Estimated by a model fitted to DFT

Pnma ThSe2(101) covered by R-3m TlBiS2(10-14) by surrogate r2SCAN+rVV10 => work of separation 0.66 J/m²
Cmcm TaB(111) covered by P63/mmc Zn(0001) by surrogate r2SCAN+rVV10 => work of separation 2.74 J/m²